formula	symmetry	method	estimated band gap [eV]
CsKTe	P4/nmm	ML-HSE06+D3	2.96
H11NO2Se19	Pc	ML-HSE	2.28
O6Sr2WZr	I4/m	ML-HSE	0.79
Bi2Na3PSSe5	P-4	ML-GW (G₀W₀@r²SCAN)	1.96